Learned estimates of DFT results for real and hypothetical materials

We ran ML-r2SCAN on Zn$_9$Ir$_3$Sr$_2$ (Cmcm) and found that its compressional wave velocity is 4.0 km/s.
We ran ML-r²SCAN shifted to the HSE06 gap on CaSr$_2$S$_3$ (P$\bar{3}$m1) and found that its n(0) is 2.1.
When copper diphosphide (P2$_1$/c) is calculated with ML-GW (G₀W₀@r²SCAN), the bandgap calculated with spin–orbit coupling (SOC) is 1.2 eV.
When Rh$_{22}$Pd$_3$Mo$_3$Co$_6$Fe$_6$ (R3) is calculated with ML-r2SCAN, the elastic stiffness constant C$_{33}$ is 371 GPa.
We ran ML-r2SCAN on AgCsF$_3$ (I4/mcm) (at 300 K) and found that its frequency at 50% cumulative lattice thermal conductivity is 50 cm^-1.
When WTiCaO$_6$ (P312) is calculated with ML-r²SCAN with spin–orbit coupling, the bandgap (r2SCAN, SOC included) is 3.5 eV.
We ran ML-r²SCAN+rVV10 with HSE06 band edges on the rhombohedral InSe(0001)/CdP$_2$(110) heterojunction and found that its CBO (film − the substrate) is -1.8 eV.
When MnSrF$_6$ (C2/m) is calculated with ML-r²SCAN+U shifted to the HSE06 gap, the 589 nm absorption coefficient due to k-conserving transitions is 0 per μm.
When Li5MnO4 (P-1) (at 300 K) is calculated with ML-r²SCAN+U, the median MFP of heat-carrying phonons is 20 nm.
We ran ML-r2SCAN on Si$_8$Ge$_8$Pt$_9$Rh$_3$ (Immm) and found that its total DOS at the Fermi energy calculated with SOC is 0.22 per eV per atom.
When C3H4N4 (P21/c) is calculated with ML-r²SCAN+rVV10, the E$_{coh}$ per atom is 4.7 eV atom⁻¹.
When CoWZr (Fddd) is calculated with ML-r2SCAN, the mean imaginary part of the interband dielectric function from 800 to 2500 nm is 56.
We ran ML-r²SCAN+rVV10 on an Os(0001) coating on Mo-terminated rhombohedral MoB2-structured MoB$_2$(0001) and found that its equilibrium interfacial distance d$_0$ is 2.3 Å.
We ran ML-r2SCAN on InPt$_2$CaP (P4/nmm) and found that its absorption cross section per unit volume of a small sphere in water from 400 to 700 nm is 24 μm²/μm³.
When Te$_6$IrSn$_2$ (P$\bar{6}$2m) is calculated with ML-r2SCAN, the formation energy with SOC is -0.2 eV atom⁻¹.
When RuAl(110) on ZrSiO4(101) (zircon structure) is calculated with ML-r²SCAN+rVV10, the equilibrium interfacial distance d$_0$ is 2.1 Å.